RuAl (110) on top of GaAs (100); ML-r²SCAN+rVV10 with HSE06 band edges (remark: this method failed a lab check); Schottky barrier height for electrons 0.94 eV
C2H4Cl2HgN4 [P21/c]; ML-r²SCAN+rVV10; predicted band gap 3.37 eV
Y3MgAgRh2In2 [Amm2]; ML-r2SCAN; enthalpy of formation -0.67 eV/atom
CeP2O7 [P2221]; ML-r2SCAN; compression modulus 68 GPa
monolayer GeSe on an Ag (100) electrode; ML-r²SCAN+rVV10 with HSE06 band edges (remark: this method failed a lab check); Schottky barrier height for electrons 0.73 eV
PdGa6Zn8YLa2(001) surface [P-1]; ML-r2SCAN; vacuum work function 3.91 eV
Na3Sr3Hg5Po2As6Au3 [I4/m]; ML-r²SCAN+rVV10; enthalpy of formation -0.58 eV/atom
CoAgSn [P-62m]; ML-r2SCAN; shear modulus G 38.2 GPa
InxAl1−xAs (x = 0.1875)/In0.25Al0.75As0.1875P0.8125 heterostructure on a (001) AlAs0.25P0.75 substrate; ML-HSE06 + SOC (remark: this method failed a lab check); valence-band offset (In0.1875Al0.8125As minus In0.25Al0.75As0.1875P0.8125) 0.48 eV
BaPd [Pnma], Pd and Ba on each other's sites, charge: 0; ML-r2SCAN; site-exchange energy for two neighboring atoms 4.23 eV
ordered Mg0.5Cd1.5Sn [P4/nmm]; ML-r2SCAN; enthalpy of formation 0.03 eV/atom
SeO [P21], (110) surface; ML-r2SCAN; specific surface energy 0.16 J/m^2
melt-quenched amorphous Al-Ge-Hf-O-N (cation ratio Al:Ge:Hf = 52:31:17, N/(N+O) = 0.5); ML-r²SCAN+rVV10 (remark: a learned potential made the glass); Young's modulus E 161 GPa
Rb3Lu2Nb3B4O18 [C2], (11-1) surface, from the bulk band edges; ML-HSE06; ionization energy 7.32 eV
a-Zr–Ni (51 at.% Zr and 49 at.% Ni); ML-r2SCAN (remark: a learned potential made the glass); energy of formation -0.31 eV/atom
In2PN [F-43m], Sn on the In site (SnIn); ML-r2SCAN (remark: further charges may be stable); charge-state transition level (+1/0) referenced to the VBM 0.63 eV
AlPdIrMn [I-4m2]; ML-r2SCAN; shear modulus G 87 GPa
Mg2Cd2Sr3 [Immm], interchange of one Cd atom and one Mg atom, charge: 0; ML-r2SCAN; site-exchange energy for two neighboring atoms 0.00 eV
LaZn4 on SiGe(110); ML-r²SCAN with HSE06 band edges (remark: this method failed a lab check); Schottky barrier height for electrons 0.64 eV
ordered MgSe0.2S0.8(11-20) surface [R3m]; ML-r2SCAN; specific surface energy 0.62 J/m^2
UPaCo2O8 [I-4m2]; ML-r²SCAN+U; enthalpy of formation -2.62 eV/atom
Rh in Mo at 900 K; ML-r2SCAN; Gibbs energy of GB segregation -1.21 eV
LiNaY2Mo4O16 [C2/c]; ML-r2SCAN; electron effective mass m* 7.4 mₑ
melt-quenched amorphous Ge–Si–Se (42 at.% Ge, 25 at.% Si and 33 at.% Se); ML-r²SCAN with HSE06's shift (remark: a learned potential made the glass; this method failed a lab check); predicted Tauc band gap 0.91 eV
melt-quenched amorphous Ge–Sb–Se (35 at.% Ge, 19 at.% Sb and 46 at.% Se); an ML model of a learned potential; mass per unit volume 4.93 g/cm³
CoSi3P3 [Cm], Co on the Si site (CoSi), defect formation energy minimized over growth conditions; ML-r²SCAN+rVV10 with HSE06 band edges (remark: further charges may be stable); formation energy (E_F = E_g/2) 2.47 eV
In2CaP2 [P63/mmc], C on the P site (CP), defect formation energy minimized over growth conditions; ML-r²SCAN with HSE06 band edges (remark: further charges may be stable); formation energy (E_F = E_g/2) 1.53 eV
CaPC2NO2 [P-1]; ML-r2SCAN; predicted band gap 4.24 eV
SbAsTe3(100) surface [Pnma]; ML-r2SCAN; ionization energy 4.92 eV
Ir2RuKO6 [Cmcm]; ML-r2SCAN; predicted band gap 0.00 eV
AuPd11Cu5 [I4/mmm]; ML-r2SCAN; room-temperature resistivity 8.3 μΩ-cm
amorphous B73Ni27 oxide; ML-r²SCAN+rVV10 (remark: a learned potential made the glass); density (d) 2.56 g/cm³